Machine-learning estimates, not calculations

crystal  space group  case  theory  remark  result
zinc-blende boron arsenide  -  diffusion of interstitial zirconium, net charge +4  ML-hybrid DFT (HSE06)  -  migration barrier 2.88 eV
Si (silicon)  -  pair made of vanadium in an interstitial position and a substitutional vanadium dopant  estimated hybrid DFT (HSE06)  shallow levels aren't counted  transition level above valence band (+1/0) 0.7 eV
orthorhombic yttrium fluoride  -  diffusion of interstitial boron, triply positive  estimated DFT (r2SCAN)  -  migration barrier 1.06 eV
2H-tungsten disulfide  -  calcium–boron defect pair (Ca_W–B_W)  surrogate hybrid DFT (HSE06)  -  binding energy (positive if they attract) (between neutral defects) 1.59 eV
α-Al2O3  R-3c  Zr on Al's site next to interstitial Fe  ML-estimated hybrid DFT (HSE06)  -  binding energy (positive if they attract) (Zr_Al(+1) + Fe_i(+1) → Zr_Al–Fe_i(+2)) -0.17 eV
rock-salt tantalum carbide  -  V_C-mediated S_C diffusion  surrogate DFT (r2SCAN)  -  migration barrier 3.81 eV
ZnTe (zinc telluride)  -  V_Te-mediated F_Te diffusion, singly positive  surrogate DFT (r2SCAN)  -  migration barrier 1.91 eV
CdTe (cadmium telluride)  -  hydrogen–scandium defect pair (Hᵢ–Sc_Cd)  ML-estimated hybrid DFT (HSE06)  -  binding energy (positive if they attract) (Fermi level at the valence band's top) -0.2 eV
Si2N2O  Cmc21  Mg on Si's site next to O on N's site  ML-hybrid DFT (HSE06)  -  binding energy (positive if they attract) (Mg_Si(-1) + O_N(+1) → Mg_Si–O_N(0)) 2.19 eV
monoclinic gallium oxide  -  pair made of vanadium in an interstitial position and hydrogen in an interstitial position  surrogate hybrid DFT (HSE06)  -  binding energy (positive if they attract) (between neutral defects) 0.27 eV
Ru (ruthenium)  -  V_Ru-mediated Cu_Ru diffusion  ML-estimated DFT (r2SCAN)  -  migration barrier 2.08 eV
rutile GeO2  P42/mnm  vacancy of Ge next to interstitial Na  ML-estimated hybrid DFT (HSE06)  shallow levels aren't counted  transition level above valence band (0/-2) 1.28 eV